Estimates for ideal, clean interfaces

| crystal | theory | remark | result |
|---|---|---|---|
| cubic LaAlO3(110)/orthorhombic perovskite GdGaO3(100) junction | estimated r2SCAN+rVV10 | - | ideal work of separation (W_sep) 3.4 J/m² |
| cubic La(111)/palmierite-type Ba3V2O8(0001) junction | estimated r2SCAN+rVV10 | this method failed a lab check: work of separation | ideal work of separation (W_sep) 0.71 J/m² |
| Ca(001)/B-terminated aluminium diboride-type TaB2(0001) | estimated r2SCAN+rVV10 | this method has passed no lab check, and failed one on pairs that react | separation work 2.93 J/m² |
| Nb(110)/monoclinic tungsten trioxide-type WO3(−101) | estimated r2SCAN+rVV10 | this method failed a lab check: a work of adhesion's change between two substrates | separation work 1.88 J/m² |
| Fm-3m ZrC(100) on R-3 ZnPdF6(01-12) | estimated r2SCAN+rVV10 | this method failed a lab check: work of separation | ideal work of separation (W_sep) 2.89 J/m² |
| hexagonal Be(0001)/hexagonal Ru(0001) junction | estimated r2SCAN+rVV10 | - | ideal work of separation (W_sep) 4.81 J/m² |
| monoclinic HfTe3(001)/rhombohedral SmSI(0001) junction | estimated r2SCAN+rVV10 | this method failed a lab check: work of separation | ideal work of separation (W_sep) 0.21 J/m² |
| P-6m2 MoP(10-11) on Pnma Pt2Ge3(100) | estimated r2SCAN+rVV10 | - | ideal work of separation (W_sep) 2.94 J/m² |
| Pm-3n W(100) on P-6m2 InSe(0001) | estimated r2SCAN+rVV10 | this method failed a lab check: work of separation | ideal work of separation (W_sep) 1.96 J/m² |
| P63/mmc Ti3Al(0001) on R-3m BaGeF6(01-12) | estimated r2SCAN+rVV10 | this method failed a lab check: work of separation | ideal work of separation (W_sep) 1.33 J/m² |
| tetragonal MnGa(001)/orthorhombic CrB(021) junction | estimated r2SCAN+rVV10 | - | ideal work of separation (W_sep) 5.94 J/m² |
| Cmc21 HfGeTe4(010) on R-3m TlBiS2(0001) | estimated r2SCAN+rVV10 | - | ideal work of separation (W_sep) 0.2 J/m² |
| Pb(111) on Hf-ended SrHfO3(101) (orthorhombic perovskite structure) | estimated r2SCAN+rVV10 | this method failed a lab check: a work of adhesion's change between two substrates | separation work 0.62 J/m² |
| P63/mcm Hf5Ge3(10-10) on P4/mmm TiAl(110) | estimated r2SCAN+rVV10 | - | ideal work of separation (W_sep) 3.52 J/m² |
| Im-3m Ta(100) on I4/mcm TlInTe2(110) | estimated r2SCAN+rVV10 | this method failed a lab check: work of separation | ideal work of separation (W_sep) 2.4 J/m² |
| α-W(110)/cubic YIr2(111) junction | estimated r2SCAN+rVV10 | - | ideal work of separation (W_sep) 4.39 J/m² |
| face-centered cubic Au(110)/hexagonal Hf5Al3N(10-10) junction | estimated r2SCAN+rVV10 | - | ideal work of separation (W_sep) 3.62 J/m² |
| hexagonal WC(11-20)/anti-ThCr2Si2-type Gd2BiO2(001) junction | estimated r2SCAN+rVV10 | - | ideal work of separation (W_sep) 3.17 J/m² |
| bct In(110)/cubic LaTe(100) junction | estimated r2SCAN+rVV10 | - | ideal work of separation (W_sep) 1.26 J/m² |
| hexagonal WB2(0001)/orthorhombic TlF(100) junction | estimated r2SCAN+rVV10 | this method failed a lab check: work of separation | ideal work of separation (W_sep) 0.87 J/m² |
| tetragonal NbAs(001)/wurtzite CuI(10-10) junction | estimated r2SCAN+rVV10 | this method failed a lab check: work of separation | ideal work of separation (W_sep) 2.04 J/m² |
| P21/m Ta2Se3(10-1) on Pm-3m CsCl(110) | estimated r2SCAN+rVV10 | this method failed a lab check: work of separation | ideal work of separation (W_sep) 0.39 J/m² |
| cubic TiW(110) [bcc (110)]/cubic TiIr3(110) junction | estimated r2SCAN+rVV10 | - | ideal work of separation (W_sep) 5.77 J/m² |
| D019 Ti3Al(0001)/cubic TaIr3(111) junction | estimated r2SCAN+rVV10 | - | ideal work of separation (W_sep) 5.82 J/m² |